Learned estimates of DFT results (not calculations).

We ran ML-r²SCAN on Pd5Ge (Cmmm, orthorhombic) and found that its C33 is 207 GPa.